Ga4HgSb4Te [I-4, #82]; ML-r2SCAN+rVV10; hole mass 0.304 m_e
Rb2WCl4F2 [C2/m]; ML-r2SCAN+U+rVV10; hole mass 10.3 m_e